Estimated by a model fitted to DFT

Formula  Case  Method  Long-range migration barrier [eV]
HfO2  mobile interstitial Bi carrying total charge +3, monoclinic  ML-predicted r2SCAN  2.36